ML estimates (not calculations):

With ML-r2SCAN+rVV10, we obtain for a stack of two Pt2TlSe3 monolayers (remark: this method failed a lab check) a work of separation of 0.478 J/m².
With ML-HSE06 + SOC, we obtain for the junction between Si1−xSnx (x = 0.40625) and Si1−xGex (x = 0.59375), strained to Si0.59Ge0.41 (001) (remark: this method failed a lab check) an electron barrier from the first layer into the second of 0.17 eV.
Calculations on Sc3In2Ga11Si2Rh11 (P3m1) with ML-r2SCAN yield a bulk modulus of 149 GPa.
With ML-HSE06 + SOC, we obtain for the junction between AlxGa1−xP (x = 0.25) and AlP, strained to In0.1875Al0.8125P (001) (remark: this method failed a lab check) a hole barrier from the first layer into the second of 0.47 eV.
With ML-r2SCAN, we obtain for niobium pentoxide (Nb2O5) (P21/m) an electronic permittivity of 4.93.
With ML-r2SCAN, we obtain for Rb3Ag3P2 (R-3m) a predicted band gap of 1.59 eV.
With ML-r2SCAN, we obtain for Ti4NbB6 (Cmmm) an energy of formation of -0.97 eV per atom.
Calculations on YSnF7 (P21/c) with ML-r2SCAN yield an energy of formation of -3.50 eV per atom.
With ML-r2SCAN, we obtain for HfZrCr4 (F222) a predicted band gap of 0.00 eV.
With ML-r2SCAN with HSE06's shift, we obtain for amorphous 60.1SiO2·24.5Al2O3·15.4La2O3 (remark: a learned potential made the glass; this method failed a lab check) a predicted Tauc gap of 6.53 eV.
Calculations on amorphous 65.3HfO2·31.1SiO2·3.6Al2O3 with ML-r2SCAN (remark: a learned potential made the glass) yield a static dielectric constant of 12.3.
Calculations on La3Zn4Sn4 (C2/m) with ML-r2SCAN yield a predicted band gap of 0.00 eV.
With ML-r2SCAN with HSE06's shift, we obtain for amorphous Bi53Si47 oxide (remark: a learned potential made the glass; this method failed a lab check) a predicted Tauc gap of 4.00 eV.
With ML-r2SCAN, we obtain for Ag3Zn3Al (P63/m) a plasma frequency of 7.09 eV.
Calculations on Mo2Tc (P42/mmc) with ML-PBEsol + SOC yield a resistivity at 300 K of 27.5 μΩ cm.
Calculations on ordered Al1.5Ga9.5C8 (0001) (P-3m1) with ML-r2SCAN yield a work function of 3.69 eV.